| Compound | Space group | Method | Splitting of the top two valence bands [eV] |
|---|---|---|---|
| Tl2Mg3Se6 | R3, no. 146 | ML-r²SCAN+rVV10 | 0.013 |